| Formula | Space group | Case | Theory | E_vac − E_VBM [eV] |
|---|---|---|---|---|
| Ti2NaN3 | No. 164 | (0001) slab | ML-r²SCAN | 1.46 |
| TaAg2RbS4 | No. 121 | (100) slab | ML-r²SCAN | 5.57 |
| KSi3Ag6S18 | No. 14 | (001) slab | ML-r²SCAN | 4.97 |
| AlIn26NbP26 | No. 216 | (110) slab | ML-r2SCAN+rVV10 | 5.07 |